Machine-learning estimates, not calculations

Formula; Symmetry; Case; Method; Result
β-Ga2O3; C2/m; (Se(O) + Se(O)) complex; estimated hybrid DFT (HSE06); association energy (Fermi level in the middle of the gap, energy cost of separating the pair) 0.13 eV
4H-SiC; -; (Cl(C) + Sc(Si)) complex; ML-predicted hybrid DFT (HSE06); association energy (Cl(C)[-1] + Sc(Si)[-1] ⇌ (Cl(C)-Sc(Si))[-2], energy cost of separating the pair) 0.78 eV
zinc blende InP; -; (Re(In) + Sc(In)) complex; ML-predicted hybrid DFT (HSE06); association energy (Re(In)[+1] + Sc(In)[0] ⇌ (Re(In)-Sc(In))[+1], energy cost of separating the pair) 0.05 eV
sphalerite ZnSe; -; (Si(Zn) + Zr(Zn)) complex; surrogate hybrid DFT (HSE06); association energy (Si(Zn)[+2] + Zr(Zn)[0] ⇌ (Si(Zn)-Zr(Zn))[+2], energy cost of separating the pair) 0.3 eV
β-Si3N4; P63/m; Mg on Si's site next to S on N's site; ML-hybrid DFT (HSE06); association energy (neutral defects, energy cost of separating the pair) 5.5 eV
monoclinic HfO2; -; (Cr(i) + O(i)) complex; estimated hybrid DFT (HSE06); association energy (Cr(i)[0] + O(i)[-2] ⇌ (Cr(i)-O(i))[-2], energy cost of separating the pair) 0.4 eV
zinc blende ZnS; F-43m; (P(Zn) + V(Zn)) complex; ML-hybrid DFT (HSE06); association energy (P(Zn)[+1] + V(Zn)[0] ⇌ (P(Zn)-V(Zn))[+1], energy cost of separating the pair) 0.53 eV
bixbyite In2O3; Ia-3; (Re(In) + Mn(i)) complex; ML-hybrid DFT (HSE06); association energy (neutral defects, energy cost of separating the pair) 0.83 eV
Si-I; -; (Ag(Si) + Ni(i)) complex; ML-estimated hybrid DFT (HSE06); association energy (Ag(Si)[-1] + Ni(i)[0] ⇌ (Ag(Si)-Ni(i))[-1], energy cost of separating the pair) 0.9 eV
α-Al2O3; -; (Te(O) + Y(Al)) complex; surrogate hybrid DFT (HSE06); association energy (Te(O)[+2] + Y(Al)[0] ⇌ (Te(O)-Y(Al))[+2], energy cost of separating the pair) 0.89 eV
monoclinic ZrO2; P21/c; As on O's site next to Sn on Zr's site; estimated hybrid DFT (HSE06); association energy (As(O)[+3] + Sn(Zr)[0] ⇌ (As(O)-Sn(Zr))[+3], energy cost of separating the pair) 0.85 eV
diamond-cubic Ge; Fd-3m; (Be(Ge) + F(Ge)) complex; estimated hybrid DFT (HSE06); association energy (Fermi level at the conduction band minimum, energy cost of separating the pair) 0.83 eV